Machine-learning estimates for known or invented materials (not first-principles results)

We ran ML-HSE06 on AcAlN2 (#15) and found that its low-frequency dielectric constant is 30.3.
We ran ML-r2SCAN on Ca3SnSe4 (P2/c) and found that its low-frequency dielectric constant is 27.4.
When MgMo2O5 (#60) is calculated with ML-r2SCANh, the low-frequency dielectric constant is 14.0.
When Y5Hf2In3As6O31 (C2/c) is calculated with ML-r2SCAN, the low-frequency dielectric constant is 15.1.
We ran ML-r2SCAN and r2SCAN+rVV10 on Cs10KAg2Bi5 (I41) and found that its low-frequency dielectric constant is 13.0.
When BaGa2SiSe6 (P1) is calculated with ML-r2SCAN and r2SCAN+rVV10, the low-frequency dielectric constant is 13.1.
We ran ML-r2SCAN and r2SCAN+rVV10 on HgCaTe2 (#8) and found that its low-frequency dielectric constant is 15.6.
When LaBr2 (#194) is calculated with ML-r2SCAN+rVV10 and HSE06, the low-frequency dielectric constant is 8.9.